TaPt3 on Si(111), with segregated Se / ML-r2SCAN with HSE06 band edges (remark: this method failed a lab check) / electron barrier 0.48 eV
V$_{2}$Ga$_{5}$/O-terminated diamond(001) / ML-r2SCAN with HSE06 band edges (remark: this method failed a lab check) / electron barrier 3.30 eV